Surrogate-model predictions

Calculations on P4/mmm NbIr(110) on Fm-3m K2PdCl6(110) with ML-predicted r²SCAN+rVV10 (remark: this method failed a lab check: work of separation) yield a work of interfacial separation of 1.9 J/m2.

With ML-predicted r²SCAN+rVV10, we obtain for F-43m AlP(110) on F-43m Li2AgSb(110) a work of interfacial separation of 0.8 J/m2.

Calculations on a film of YB₆(110) on Ti₃InN(111) with ML-predicted r²SCAN+rVV10 yield a work of interfacial separation of 3.6 J/m2.

Calculations on Sr(001) on Al-ended LiAlO2(101) (γ-LiAlO2 structure) with ML-predicted r²SCAN+rVV10 (remark: this method failed a lab check: a work of adhesion's change between two substrates) yield a work of separation (WoS) of 1.6 J/m2.

Calculations on a film of Nb₃Ge(111) on 1T'-MoTe₂(001) with ML-predicted r²SCAN+rVV10 yield a work of interfacial separation of 1.9 J/m2.

Calculations on a film of FeNi(001) on hexagonal MoTe₂(0001) with ML-predicted r²SCAN+rVV10 (remark: this method failed a lab check: work of separation) yield a work of interfacial separation of 1.2 J/m2.

With ML-predicted r²SCAN+rVV10, we obtain for K(110) on Ta-ended Ta2N(0001) (ε-Fe2N structure) (remark: this method has passed no lab check, and failed one on pairs that react) a work of separation (WoS) of 1.2 J/m2.

Calculations on a film of SrCO₃(101) on TiS₃(001) with ML-predicted r²SCAN+rVV10 yield a work of interfacial separation of 0.3 J/m2.

Calculations on a film of GeSb₂Te₄(0001) on CaF₂(110) with ML-predicted r²SCAN+rVV10 yield a work of interfacial separation of 0.3 J/m2.

Calculations on Pnma SrZrO3(001) on Pm-3m KTaO3(110) with ML-predicted r²SCAN+rVV10 yield a work of interfacial separation of 2.5 J/m2.

Calculations on Pmmn TaNi3(001) on C2/m As2Te3(100) with ML-predicted r²SCAN+rVV10 (remark: this method failed a lab check: work of separation) yield a work of interfacial separation of 2 J/m2.

Calculations on a film of Rb₃AuO(100) on InGa₃N₄(010) [wurtzite (11-20)] with ML-predicted r²SCAN+rVV10 yield a work of interfacial separation of 1 J/m2.

Calculations on a film of TaSe₃(001) on MgWO₄(110) with ML-predicted r²SCAN+rVV10 (remark: this method failed a lab check: work of separation) yield a work of interfacial separation of 0.4 J/m2.

Calculations on a film of AgCuS(010) on CaZrO₃(010) with ML-predicted r²SCAN+rVV10 yield a work of interfacial separation of 0.5 J/m2.

Calculations on a film of Ni₃N(0001) on BeF₂(10-11) with ML-predicted r²SCAN+rVV10 (remark: this method failed a lab check: work of separation) yield a work of interfacial separation of 0.7 J/m2.

With ML-predicted r²SCAN+rVV10, we obtain for a film of TbZn(110) on Ni₃Sn₄(001) a work of interfacial separation of 2.3 J/m2.